Predictions of a model fitted to DFT for possibly hypothetical materials (not simulated directly)

orthorhombic Ni₅Pt₈O₁₆ (Pmmm) was studied in ML-DFT-HSE06, where its predicted electronic band gap equals 0.0 eV.

Within ML-DFT-HSE06, BiGeSe4 (P21/c) is found to have a predicted electronic band gap of 1.6 eV.

cubic Zr₂Yb₂O₇ (Fd3̄m) was studied in ML-DFT-HSE06, where its predicted electronic band gap equals 4.1 eV.

orthorhombic SrCRh₂O₆ (Imm2) was studied in ML-DFT-HSE06, where its predicted electronic band gap equals 2.0 eV.

Within ML-DFT-HSE06, Fr2ICl5 (P-1) is found to have a predicted electronic band gap of 3.4 eV.

Si9H12N2O3 (P42/m) was studied in ML-DFT-HSE06, where its predicted electronic band gap equals 4.5 eV.

Within ML-G0W0 with spin-orbit coupling, SrB2S4 (I4/m) is found to have a predicted electronic band gap of 4.4 eV.

trigonal IrScPO₆ (P3̄1c) was studied in ML-DFT-HSE06, where its predicted electronic band gap equals 1.0 eV.

monoclinic AuFeLa₄Rb₆S₈ (C2/m) was studied in ML-GW (G₀W₀@r²SCAN), where its predicted electronic band gap equals 0.9 eV.

Within ML-DFT-HSE06, triclinic Bi₄Si₃O₁₂ (P1̄) is found to have a predicted electronic band gap of 4.8 eV.

Within ML-DFT-HSE06, monoclinic In₄Cu₃KTe₆ (C2/m) is found to have a predicted electronic band gap of 0.5 eV.

orthorhombic Ti₃Ge₇O₂₀ (P2₁2₁2₁) was studied in ML-DFT-HSE06, where its predicted electronic band gap equals 4.7 eV.

orthorhombic Al₂TaTi₅ (Pbam) was studied in ML-HSE06+D3, where its predicted electronic band gap equals 0.0 eV.

Within ML-DFT-HSE06, tetragonal Fe₂Sr₅P₄ (P4/ncc) is found to have a predicted electronic band gap of 0.2 eV.

Within ML-DFT-HSE06, triclinic P₉H₁₃Ga (P1̄) is found to have a predicted electronic band gap of 3.4 eV.

Na3ScNi2S2O4 (C2/c) was studied in ML-DFT-HSE06, where its predicted electronic band gap equals 1.6 eV.

Sc24InTi7O48 (P1) was studied in ML-DFT-HSE06, where its predicted electronic band gap equals 1.9 eV.

Within ML-DFT-HSE06, orthorhombic CaSeF (Immm) is found to have a predicted electronic band gap of 1.3 eV.

orthorhombic Au₄OF₇ (Cmc2₁) was studied in ML-DFT-HSE06, where its predicted electronic band gap equals 1.0 eV.

Within ML-DFT-HSE06, Ni6VO8 (Fm-3m) is found to have a predicted electronic band gap of 2.7 eV.

orthorhombic ScNaK₂O₃ (Cmme) was studied in ML-DFT-HSE06, where its predicted electronic band gap equals 4.4 eV.

NSF3 (P21/c) was studied in ML-DFT-HSE06, where its predicted electronic band gap equals 7.0 eV.

Within ML-DFT-HSE06, tetragonal AuFrI₂Cl (I4/mmm) is found to have a predicted electronic band gap of 0.8 eV.

Within ML-DFT-HSE06, monoclinic PuSr₂K₂O₆ (C2/m) is found to have a predicted electronic band gap of 2.9 eV.